ML estimates for known or invented materials (not calculations).

* Na2Ni3(VO4)2(OH)2 in C2/m: ML-r2SCAN+U and HSE06 ionic permittivity 5.1
* Li2HgSiTe2S2 in C2, #5: ML-DFT (r2SCAN) ionic permittivity 5.3
* SrNi2(AsO4)2 in R-3: ML-r2SCAN+U and HSE06 ionic permittivity 11.3
* BaMn2Be2As2O8 in P-1, #2: ML-r2SCAN+U and HSE06 ionic permittivity 7.2
* LaCuO2 in R-3m, #166: ML-DFT (r2SCAN) ionic permittivity 7.4
* ordered Al0.25Ga0.75RhSe3 in P1, #1: ML-r2SCAN and r2SCAN+rVV10 ionic permittivity 2.10
* Sr3F8 in P2_1/c, #14: ML-r2SCAN+rVV10 and HSE06 ionic permittivity 7.4
* BaS3 in P-3c1, #165: ML-r2SCAN and r2SCAN+rVV10 ionic permittivity 4.9
* LaMg2GaO5 in I4/mmm, #139: ML-DFT (r2SCAN) ionic permittivity 23.4
* CdSiAg3Te4PO in Pnma: ML-DFT (r2SCAN) ionic permittivity 6.4
* La2VS4(CS3) in P-1: ML-DFT (r2SCAN) ionic permittivity 6.8
* MnLaAsTe in R3m, #160: ML-r2SCAN and r2SCAN+rVV10 ionic permittivity 6.1